Machine-learning estimates, not calculations

| formula | method | remark | work of separation [J/m²] |
|---|---|---|---|
| Fm-3m Co(100) on P-3m1 SrZn2As2(10-11) | surrogate r²SCAN+rVV10 | this method failed a lab check: work of separation | 1.9 |
| hexagonal NbN (10-10)/Te2SO7 (010) interface | surrogate r²SCAN+rVV10 | this method failed a lab check: work of separation | 0.5 |
| Cmcm TiSi2(001) on I4/mcm SrS2(112) | surrogate r²SCAN+rVV10 | this method failed a lab check: work of separation | 1.1 |
| Hf (0001)/Sr2Ta2O7 (010) interface | surrogate r²SCAN+rVV10 | this method failed a lab check: work of separation | 1.9 |
| TmAu (110)/HfPdSn (110) interface | surrogate r²SCAN+rVV10 | this method failed a lab check: work of separation | 2.8 |
| MoN (10-10)/SiGe (110) interface | surrogate r²SCAN+rVV10 | this method failed a lab check: work of separation | 2.9 |
| trigonal GeO2 (10-10)/BaNiO3 (10-10) interface | surrogate r²SCAN+rVV10 | - | 1.6 |
| P42/mnm MoO2(001) on R-3m NaTmS2(10-14) | surrogate r²SCAN+rVV10 | this method failed a lab check: work of separation | 1.1 |
| Pm-3m PrMg(111) on Pm-3m FeRh(100) | surrogate r²SCAN+rVV10 | - | 3.1 |
| Rh (001)/TaC (110) stack | surrogate r²SCAN+rVV10 | this method has passed no lab check, and failed one on pairs that react | 5.5 |
| Cr3C2 (001)/Ge4As2Te7 (0001) interface | surrogate r²SCAN+rVV10 | this method failed a lab check: work of separation | 2.2 |
| Al (111)/Sr4P2O (101) interface | surrogate r²SCAN+rVV10 | this method failed a lab check: work of separation | 1.1 |